ZnRh6Cr (space group P4/mmm) / ML-r²SCAN / bulk modulus B: 231 GPa
Zr2Na2Se3 (space group R-3m) / ML-r2SCAN+rVV10 / bulk modulus B: 41.9 GPa
PtHf2Sc (space group Cmcm) / ML-r²SCAN / bulk modulus B: 115 GPa
Sr2SbAs2 (space group Cmmm) / ML-r2SCAN+rVV10 / bulk modulus B: 44.6 GPa
TiLi3N2 (space group I-42d) / ML-GGA-PBEsol / bulk modulus B: 88 GPa
Co3ZrC (space group Pnma) / ML-r²SCAN / bulk modulus B: 210 GPa
Sn4Pd3RhBa2 (space group P63mc) / ML-r²SCAN / bulk modulus B: 73 GPa
Ti8Zr12YO8 (space group R-3m) / ML-r²SCAN / bulk modulus B: 150 GPa